compound & symmetry & functional & predicted band gap [eV] \\
\hline
MgCdK$_{2}$F$_{6}$ & P4/mmm & ML-HSE & 6.57 \\